ML-r²SCAN predicts that SiO₂/HfO₂ (amorphous, dipole layer: Tm oxide) (remark: a learned potential made the glass; this method failed a lab check; the HfO2 is largely crystalline) has a threshold voltage shift ΔV_th of -0.244 V. ML-r²SCAN gives amorphous SiO2/HfO2 with an oxide layer of 50% Mo and 50% Te (remark: a learned potential made the glass; this method failed a lab check; the HfO2 is largely crystalline) a threshold voltage shift ΔV_th of -0.651 V. ML-r²SCAN predicts that the a-SiO₂/a-HfO₂ interface with Mo–Ca oxide interlayer (cation ratio 75:25) (remark: a learned potential made the glass; this method failed a lab check; the HfO2 is largely crystalline) has a threshold voltage shift ΔV_th of -0.419 V. ML-r²SCAN gives the a-SiO₂/a-HfO₂ interface with Nb–Ge oxide interlayer (cation ratio 75:25) (remark: a learned potential made the glass; this method failed a lab check; the HfO2 is largely crystalline) a threshold voltage shift ΔV_th of -0.188 V. ML-r²SCAN predicts that the a-SiO₂/a-HfO₂ interface with Mg–Li oxide interlayer (cation ratio 75:25) (remark: a learned potential made the glass; this method failed a lab check; the HfO2 is largely crystalline) has a threshold voltage shift ΔV_th of -0.532 V. ML-r²SCAN predicts that the a-SiO₂/a-HfO₂ interface with Y–Pm oxide interlayer (cation ratio 75:25) (remark: a learned potential made the glass; this method failed a lab check; the HfO2 is largely crystalline) has a threshold voltage shift ΔV_th of -0.435 V. ML-r²SCAN gives the a-SiO₂/a-HfO₂ interface with Tb–Ti oxide interlayer (cation ratio 50:50) (remark: a learned potential made the glass; this method failed a lab check; the HfO2 is largely crystalline) a threshold voltage shift ΔV_th of -0.205 V. ML-r²SCAN gives the a-SiO₂/a-HfO₂ interface with Mo–Li oxide interlayer (cation ratio 75:25) (remark: a learned potential made the glass; this method failed a lab check; the HfO2 is largely crystalline) a threshold voltage shift ΔV_th of -0.570 V. ML-r²SCAN predicts that the a-SiO₂/a-HfO₂ interface with Pr–Dy oxide interlayer (cation ratio 75:25) (remark: a learned potential made the glass; this method failed a lab check; the HfO2 is largely crystalline) has a threshold voltage shift ΔV_th of -0.564 V. ML-r²SCAN gives a-SiO₂/TbO_x/a-HfO₂ (10.9×10¹⁴ Tb atoms/cm² in the interlayer) (remark: a learned potential made the glass; this method failed a lab check; the HfO2 is largely crystalline) a threshold voltage shift ΔV_th of -0.410 V. ML-r²SCAN gives the a-SiO₂/a-HfO₂ interface with Be–P oxide interlayer (cation ratio 50:50) (remark: a learned potential made the glass; this method failed a lab check; the HfO2 is largely crystalline) a threshold voltage shift ΔV_th of -0.133 V. ML-r²SCAN predicts that the a-SiO₂/a-HfO₂ interface with Th–Ba oxide interlayer (cation ratio 50:50) (remark: a learned potential made the glass; this method failed a lab check; the HfO2 is largely crystalline) has a threshold voltage shift ΔV_th of -0.942 V. ML-r²SCAN predicts that the a-SiO₂/a-HfO₂ interface with Sc–Na oxide interlayer (cation ratio 75:25) (remark: a learned potential made the glass; this method failed a lab check; the HfO2 is largely crystalline) has a threshold voltage shift ΔV_th of -0.622 V. ML-r²SCAN gives amorphous SiO2/HfO2 with an oxide layer of 75% Sc and 25% Eu (remark: a learned potential made the glass; this method failed a lab check; the HfO2 is largely crystalline) a threshold voltage shift ΔV_th of -0.186 V. ML-r²SCAN predicts that the a-SiO₂/a-HfO₂ interface with La–Pm oxide interlayer (cation ratio 75:25) (remark: a learned potential made the glass; this method failed a lab check; the HfO2 is largely crystalline) has a threshold voltage shift ΔV_th of -0.626 V. ML-r²SCAN gives the a-SiO₂/a-HfO₂ interface with Ag–Ge oxide interlayer (cation ratio 50:50) (remark: a learned potential made the glass; this method failed a lab check; the HfO2 is largely crystalline) a threshold voltage shift ΔV_th of -0.710 V. ML-r²SCAN predicts that the a-SiO₂/a-HfO₂ interface with Mg–P oxide interlayer (cation ratio 50:50) (remark: a learned potential made the glass; this method failed a lab check; the HfO2 is largely crystalline) has a threshold voltage shift ΔV_th of -0.319 V. ML-r²SCAN gives the a-SiO₂/a-HfO₂ interface with Ca–Na oxide interlayer (cation ratio 75:25) (remark: a learned potential made the glass; this method failed a lab check; the HfO2 is largely crystalline) a threshold voltage shift ΔV_th of -1.096 V. ML-r²SCAN gives amorphous SiO2/HfO2 with an oxide layer of 50% Rb and 50% Ta, at 3.6×10¹⁴ cations/cm² (remark: a learned potential made the glass; this method failed a lab check; the HfO2 is largely crystalline) a threshold voltage shift ΔV_th of -1.183 V. ML-r²SCAN gives amorphous SiO2/HfO2 with an oxide layer of 50% Al and 50% P (remark: a learned potential made the glass; this method failed a lab check; the HfO2 is largely crystalline) a threshold voltage shift ΔV_th of -0.103 V. ML-r²SCAN predicts that amorphous SiO2/HfO2 with an oxide layer of Sc, at 10.9×10¹⁴ cations/cm² (remark: a learned potential made the glass; this method failed a lab check; the HfO2 is largely crystalline) has a threshold voltage shift ΔV_th of -0.118 V. ML-r²SCAN predicts that amorphous SiO2/HfO2 with an oxide layer of 75% W and 25% Ce (remark: a learned potential made the glass; this method failed a lab check; the HfO2 is largely crystalline) has a threshold voltage shift ΔV_th of -0.393 V. ML-r²SCAN predicts that the a-SiO₂/a-HfO₂ interface with Pb–Eu oxide interlayer (cation ratio 75:25) (remark: a learned potential made the glass; this method failed a lab check; the HfO2 is largely crystalline) has a threshold voltage shift ΔV_th of -0.800 V. ML-r²SCAN gives amorphous SiO2/HfO2 with an oxide layer of 50% Ce and 50% Lu, at 10.9×10¹⁴ cations/cm² (remark: a learned potential made the glass; this method failed a lab check; the HfO2 is largely crystalline) a threshold voltage shift ΔV_th of -0.368 V.